Lead vacancy diffusion in Pb₃Sr₉O₂ (space group No. 164) (ion charge: 1, path: the easiest) was studied in ML-HSE06 on a learned potential's paths, where its migration barrier equals 2.1 eV.